Approximate values from a learned model for known or invented materials (not simulated directly).

ML-r2SCAN meta-GGA run on digallium trisulfide (Ga2S3) in #167 finished: estimated gap slope with log volume = -6.02 eV
ML-r²SCAN+U run on Ba1 Cu12 O8 Sr1 in #152 finished: estimated gap slope with log volume = -1.35 eV
ML-r²SCAN+U run on Au1 Fe1 O5 V1 in #2 finished: estimated gap slope with log volume = -0.19 eV
ML-r2SCAN meta-GGA run on K2 Li2 O4 Zr1 in #39 finished: estimated gap slope with log volume = -4.40 eV
ML-r2SCAN meta-GGA run on Al1 N2 Sc1 in #109 finished: estimated gap slope with log volume = -0.07 eV
ML-r2SCAN meta-GGA run on Be5 K1 Li1 P4 in #107 finished: estimated gap slope with log volume = 1.42 eV
ML-r2SCAN meta-GGA run on K2 Na1 O3 Tl1 in #14 finished: estimated gap slope with log volume = -1.35 eV
ML-r2SCAN meta-GGA run on Ca3 Mg1 O4 in #221 finished: estimated gap slope with log volume = -1.22 eV
ML-r2SCAN meta-GGA run on Zn4HfTiO8 in C2/m finished: estimated gap slope with log volume = 0.28 eV
ML-r²SCAN+rVV10 run on C6H8Li2O4 in P-1 finished: estimated gap slope with log volume = 0.54 eV
ML-r2SCAN meta-GGA run on Na2SiO3 in Cmc21 finished: estimated gap slope with log volume = -5.22 eV
ML-r2SCAN meta-GGA run on Ga2 Hf1 O8 Sr3 in #4 finished: estimated gap slope with log volume = -4.83 eV
ML-r²SCAN+U run on SrBi3Fe3PdO12 in P-1 finished: estimated gap slope with log volume = -0.56 eV
ML-r2SCAN meta-GGA run on Zn2Se3S in Pm finished: estimated gap slope with log volume = -0.24 eV
ML-r2SCAN meta-GGA run on Gd1 I1 O4 Y2 in #123 finished: estimated gap slope with log volume = -3.92 eV
ML-r²SCAN+rVV10 run on Al1 Ba2 O5 Sb1 in #62 finished: estimated gap slope with log volume = 0.41 eV